Machine-learning estimates, not calculations

hexagonal vanadium aluminum carbide (10-10)/orthorhombic Y3Ge5(010) interface by estimated r2SCAN+rVV10 => W_sep 1.8 J m⁻²
orthorhombic chromium monoboride (010)/trigonal barium zincate (01-12) interface by estimated r2SCAN+rVV10 (remark: this method failed a lab check: work of separation) => W_sep 2 J m⁻²
fluorite-type dysprosium dihydride (111)/monoclinic Ba2Bi2O5(100) interface by estimated r2SCAN+rVV10 (remark: this method failed a lab check: work of separation) => W_sep 1.2 J m⁻²
monoclinic niobium diantimonide (20-1)/cubic rubidium hexachloroplatinate (100) interface by estimated r2SCAN+rVV10 (remark: this method failed a lab check: work of separation) => W_sep 0.2 J m⁻²
tetragonal hafnium dihydride (112)/orthorhombic V3B4(001) interface by estimated r2SCAN+rVV10 => W_sep 3.5 J m⁻²
nickel monoaluminide (110)/vanadium disilicide (0001) (C40 structure) interface by estimated r2SCAN+rVV10 (remark: this method has passed no lab check, and failed one on pairs that react) => W_sep 3.3 J m⁻²
orthorhombic SrCaGe(001)/rhombohedral RbHoSe2(11-20) interface by estimated r2SCAN+rVV10 => W_sep 0.8 J m⁻²
hexagonal niobium nitride (10-10)/bct indium(110) interface by estimated r2SCAN+rVV10 => W_sep 1.4 J m⁻²
Pnma NiSi(001) on I4/mmm NbGa3(001) by estimated r2SCAN+rVV10 => W_sep 2.9 J m⁻²
cubic calcium fluoride (111)/rhombohedral gallium oxide (0001) interface by estimated r2SCAN+rVV10 => W_sep 0.7 J m⁻²
strontium(111)/tin monoxide (001) (litharge structure) interface by estimated r2SCAN+rVV10 (remark: this method failed a lab check: a work of adhesion's change between two substrates) => W_sep 0.6 J m⁻²
P4/nmm PaAs2(001) on Fm-3m LaSe(100) by estimated r2SCAN+rVV10 => W_sep 1.1 J m⁻²
cubic cobalt disilicide (111)/face-centered cubic gold(110) interface by estimated r2SCAN+rVV10 => W_sep 2.4 J m⁻²
tetragonal zirconium trialuminide (001)/hexagonal nickel antimonide (10-11) interface by estimated r2SCAN+rVV10 => W_sep 3.3 J m⁻²
tetragonal TiGa3(001)/tetragonal dicobalt boride (211) interface by estimated r2SCAN+rVV10 => W_sep 3.8 J m⁻²
orthorhombic perovskite SRO(010)/tetragonal tin(100) interface by estimated r2SCAN+rVV10 => W_sep 1.8 J m⁻²